Formula & Space group & System & Theory & Result \\
\hline
NiRhPt2 & Cmmm & (021) surface & ML-r2SCAN & r²SCAN adsorption energy of F -0.1 eV \\
Sc$_5$PtAu$_2$ (111) surface & Pbam, #55 & - & an ML model of the study of adsorption in HSE06 (starting from r2SCAN's structures) & adsorption energy E$_{ads}$ of CO calculated with the HSE06 hybrid functional -2.8 eV \\
La4YAs4P & P321 & (0001) surface & ML-RPBE & ΔE_N (RPBE) 0.1 eV \\
Zr3Fe8In & R3m & (11-20) surface & ML-RPBE & ΔE_H (RPBE) -0.7 eV \\
LuNiAg (100) surface & Cmcm, #63 & - & an ML model of the study of adsorption in HSE06+D4 (starting from r2SCAN's structures) & H adsorption energy (HSE06+D4) -0.8 eV \\
PoTeSe (001) surface & P2$_1$2$_1$2$_1$, #19 & - & ML-RPBE & ΔE_H (RPBE) 0.7 eV \\
CaYAgS$_3$ (001) surface & Cmcm, #63 & - & ML-r2SCAN & r²SCAN adsorption energy of H 0.9 eV \\
WTiC$_2$ (01$\bar{1}$8) surface & R$\bar{3}$m, #166 & - & an ML model of the study of adsorption in HSE06+D4 (starting from r2SCAN's structures) & energy of adsorption of OH from the D4-corrected HSE06 hybrid functional -0.6 eV \\
KTa2Hf2P8N16 & Amm2 & (104) surface & ML-RPBE & ΔE_H (RPBE) -0.8 eV \\
MnAl2O4 & R-3 & (0001) surface & ML-RPBE & ΔE_O (RPBE) 1.1 eV \\
AgSnSb (110) surface & P2/m, #10 & - & ML-r2SCAN & r²SCAN adsorption energy of H 0.2 eV \\
TaScC$_2$ (10$\bar{1}$4) surface & R$\bar{3}$m, #166 & - & ML-r2SCAN & r²SCAN adsorption energy of H -0.8 eV \\
NbBGe (210) surface & Pnma, #62 & - & ML-RPBE & ΔE_H (RPBE) -0.3 eV \\
Co$_2$ZrSn (112) surface & I4/mmm, #139 & - & ML-RPBE & ΔE_S (RPBE) -2.4 eV \\
La$_3$N$_2$Se (101) surface & P2$_1$, #4 & - & ML-RPBE & ΔE_H (RPBE) -0.7 eV \\
BaSc$_2$S$_4$ (130) surface & Cmcm, #63 & - & ML-r2SCAN & r²SCAN adsorption energy of H 0.8 eV \\